Surrogate-model predictions

Cu$_{3}$Au(111) coating on CrB-type NbB(010) by ML-r²SCAN+rVV10 (remark: this method has passed no lab check, and failed one on pairs that react) -> work of separation 3.55 J/m^2
CaO$_{2}$(001) (I4/mmm) grown on PbTi$_{3}$O$_{7}$(001) (P2$_{1}$/m) by ML-r²SCAN+rVV10 -> work of separation 0.91 J/m^2
Pnma Bi2S3(100) on Cmc21 Bi2GeO5(110) by ML-r²SCAN+rVV10 -> work of separation 0.51 J/m^2
BaTiF$_{6}$(01-12) (R-3m) grown on CdSe(110) (F-43m) by ML-r²SCAN+rVV10 -> work of separation 0.25 J/m^2
Sm$_{2}$O$_{2}$Te(101) (I4/mmm) grown on Ba$_{2}$NF(0001) (R-3m) by ML-r²SCAN+rVV10 -> work of separation 0.83 J/m^2
Cu$_{3}$Ge(001) (Pmmn) grown on Na(100) (Im-3m) by ML-r²SCAN+rVV10 -> work of separation 1.29 J/m^2
HfB$_{2}$(10-11) (P6/mmm) grown on Hf$_{2}$N$_{2}$S(0001) (P-3m1) by ML-r²SCAN+rVV10 (remark: this method failed a lab check: work of separation) -> work of separation 2.04 J/m^2
Ni$_{2}$B(101) (I4/mcm) grown on WS$_{2}$(0001) (P6$_{3}$/mmc) by ML-r²SCAN+rVV10 (remark: this method failed a lab check: work of separation) -> work of separation 1.03 J/m^2
Mo$_{2}$N(101) (I4$_{1}$/amd) grown on SiC(100) (F-43m) by ML-r²SCAN+rVV10 (remark: this method failed a lab check: work of separation) -> work of separation 6.05 J/m^2
MnO$_{2}$(100) (P4$_{2}$/mnm) grown on LiI(100) (Fm-3m) by ML-r²SCAN+rVV10 -> work of separation 0.62 J/m^2
Mg(10-10) (P6$_{3}$/mmc) grown on LaMg(110) (Pm-3m) by ML-r²SCAN+rVV10 -> work of separation 1.51 J/m^2
YMg(100) (Pm-3m) grown on PaIr$_{3}$(100) (Pm-3m) by ML-r²SCAN+rVV10 -> work of separation 4.3 J/m^2
TiTe$_{2}$(0001) (P-3m1) grown on TiGa$_{3}$(101) (I4/mmm) by ML-r²SCAN+rVV10 -> work of separation 0.91 J/m^2
I4/mcm CuAl2(110) on Im-3m Mo(110) by ML-r²SCAN+rVV10 -> work of separation 3.93 J/m^2
P63/mmc Zr(0001) on P4/mmm MnPt(110) by ML-r²SCAN+rVV10 -> work of separation 4.25 J/m^2
Os(10-10) (P6$_{3}$/mmc) grown on TiGe$_{2}$(111) (Fddd) by ML-r²SCAN+rVV10 -> work of separation 4.08 J/m^2
Ni$_{3}$Si(111) (Pm-3m) grown on NiMnSb(111) (F-43m) by ML-r²SCAN+rVV10 -> work of separation 3.56 J/m^2
Na$_{2}$Se(110) (Fm-3m) grown on AlF$_{3}$(10-14) (R-3c) by ML-r²SCAN+rVV10 -> work of separation 0.97 J/m^2
Ti$_{3}$SiC$_{2}$(0001) (P6$_{3}$/mmc) grown on NiAs(10-11) (P6$_{3}$/mmc) by ML-r²SCAN+rVV10 -> work of separation 4.48 J/m^2
MnPt(001) (P4/mmm) grown on MgSe(100) (Fm-3m) by ML-r²SCAN+rVV10 (remark: this method failed a lab check: work of separation) -> work of separation 1.6 J/m^2
Fm-3m Yb(111) on Pm-3m TmTl(111) by ML-r²SCAN+rVV10 -> work of separation 1.77 J/m^2
Pt(111) (Fm-3m) grown on CaI$_{2}$(0001) (P-3m1) by ML-r²SCAN+rVV10 (remark: this method failed a lab check: work of separation) -> work of separation 0.51 J/m^2
TiSi$_{2}$(001) (Fddd) grown on Ta$_{2}$AlC(0001) (P6$_{3}$/mmc) by ML-r²SCAN+rVV10 -> work of separation 4.84 J/m^2
P-3m1 BaMg2Sb2(0001) on R-3c Cr2O3(0001) by ML-r²SCAN+rVV10 -> work of separation 2.58 J/m^2